| compound | symmetry | case | method | γ_surf [J m-2] |
|---|---|---|---|---|
| Fe9Al | I41/a | (110) surface plane | ML-r2SCAN | 2.47 |